Surrogate-model predictions

a Pb(001) coating on ZrSiO4(101) (zircon type) was studied in ML-r2SCAN+rVV10 (remark: this method failed a lab check: a work of adhesion's change between two substrates), where its interfacial work of separation equals 0.76 J/m2.